Rough figures, taken from calculations and perturbed at random

approximate r2SCAN run on Y2O3 (Ia-3), Mg_Y with a neighbouring V_Y [-4], bixbyite (remark: The guest and the vacancy have formal charges of one sign, so they may repel, and be kept together only by the definition) finished: migration barrier (in all three dimensions) = 2.48 eV
approximate HSE06 run on bulk 2H-WS2, vacancy of S next to a vacancy of W finished: binding energy of the neutral pair = 1.94 eV
approximate HSE06 run on Hf0.5Zr0.5O2 in hafnia's polar orthorhombic form, with Hf and Zr in alternate (001) planes, Si_Hf-W_Hf pair (remark: some electrons of Si_Hf–W_Hf(-3) may be the host's own; some electrons of Si_Hf(-2) may be the host's own) finished: binding energy (positive if they attract) (Si_Hf(-2) + W_Hf(-1) → Si_Hf–W_Hf(-3)) = -0.3 eV
approximate HSE06 run on Sc2O3, N_O with a neighbouring V_O carrying total charge -1, bixbyite finished: long-range migration barrier (in all three dimensions) = 2.98 eV
approximate HSE06 run on diamond cubic Si (Fd-3m), single Te atom replacing Si immediately neighbouring the O_i defect finished: binding energy when E_F lies at the conduction band's bottom = 0.03 eV
approximate HSE06 run on monoclinic HfO2 (P21/c), W_Hf-V_O complex finished: charge transition level (+1/0) below the conduction band minimum = 1.73 eV
approximate HSE06 run on zinc-blende InP, single Zn atom replacing In and C substituting for P on neighbouring sites finished: binding energy (positive if they attract) (C_P(-1) + Zn_In(-1) + h⁺ → C_P–Zn_In(-1)) = -0.23 eV
approximate HSE06 run on monoclinic ZrO2, complex of a H_i interstitial and an extra, interstitial O atom finished: position of the -1/-3 level above the VBM = 4.2 eV